These calculated values have been blurred a little, so none is exact.

The entry for phosphorus occupying the nitrogen site at the boundary between the In0.25Ga0.75N layer and the underlying GaN(0001) (0.71×10¹⁴ per cm²) records the approximate r²SCAN segregation energy from bulk In0.25Ga0.75N as -0.07 eV.
Method: approximate PBE0; property: binding energy of the complex for N_O^{-} + N_O^{-} -> (N_O-N_O)^{2-} (energy cost of separating the pair); structure: the N–N complex (NO–NO) in ferroelectric orthorhombic HfO2; value: about -0.6 eV.
Result for interstitial H next to interstitial H in anatase TiO2 (I41/amd), approximate HSE level, binding energy of the complex for E_F = E_v + E_g/2 (energy cost of separating the pair): 0.02 eV.
When the Ti–C complex (TiSi–CN) in β-Si3N4 is treated with approximate r²SCAN, the ΔE relative to the closest pair (lowest found, q = -1, d = 3.11 Å) is about -0.76 eV.
